Ca$_{4}$AgBi (#15) was studied in ML-r²SCAN, where its resistivity times mean free path along best axis equals 29.4 ×10⁻¹⁶ Ω m².
Within ML-r²SCAN, Ag$_{5}$Au$_{12}$Te$_{2}$ (#71) is found to have a resistivity times mean free path along best axis of 14.8 ×10⁻¹⁶ Ω m².